# Approximate values from a learned model

[ML-r2SCAN] La9Sn3O2 (100) (P-42m): surface energy = 0.80 J/m²
[ML-r²SCAN+rVV10] BaBe2WN4 (10-10) (P31c): surface energy = 1.06 J/m²
[ML-r2SCAN] Al2RhO5 (211) (P21/c): surface energy = 1.72 J/m²
[ML-r2SCAN] Mg7Sb2 (Cmmm), (010) surface: surface energy = 0.49 J/m²
[ML-r2SCAN] Tl24Mn7SnBr40 (105) (I-4m2): surface energy = 0.12 J/m²
[ML-r2SCAN] LaZrPd6 (112) (P4/mmm): surface energy = 1.49 J/m²
[ML-r²SCAN+U+rVV10] ScMoO3 (10-17) (R-3): surface energy = 1.80 J/m²
[ML-PBEsol] MgAl3SiN5 (P21), (001) surface: surface energy = 2.08 J/m²
[ML-PBEsol] LaAu2Zn4 (103) (P42/mnm): surface energy = 1.14 J/m²
[ML-r²SCAN+rVV10] Nb3AlB4 (120) (Pmmm): surface energy = 2.77 J/m²
[ML-r2SCAN] SiS2 (I-42d), (101) surface: surface energy = 0.68 J/m²
[ML-r2SCAN] Sc4ZrN2 (113) (Cmc21): surface energy = 1.54 J/m²
[ML-r2SCAN] CrNi2Ir (Imma), (121) surface: surface energy = 2.31 J/m²
[ML-r2SCAN] Pt7NiP2 (001) (P4/mbm): surface energy = 1.24 J/m²
[ML-r2SCAN] KPrW2O8 (100) (I-4): surface energy = 0.67 J/m²
[ML-r2SCAN] NbPoO5 (100) (P-1): surface energy = 0.61 J/m²
[ML-r2SCAN] LiSn(NH2)3 (100) (P21/c): surface energy = 0.06 J/m²
[ML-r²SCAN+rVV10] Bi4As3S (12-1) (Pm): surface energy = 0.40 J/m²
[ML-r2SCAN] Ba2CaMoO6 (001) (P21/c): surface energy = 1.00 J/m²
[ML-r2SCAN] Sb2Si2Te5 (P-3m1), (0001) surface: surface energy = 0.06 J/m²
[ML-r2SCAN] Fe19Co6Ag6O48 (P-1), (01-1) surface: surface energy = 1.06 J/m²
[ML-r2SCAN] KZnYS3 (Cmcm), (021) surface: surface energy = 0.46 J/m²
[ML-r2SCAN] HfSnTe3 (Pnma), (100) surface: surface energy = 0.07 J/m²
[ML-r2SCAN] GdNi12B6 (10-11) (R-3m): surface energy = 2.30 J/m²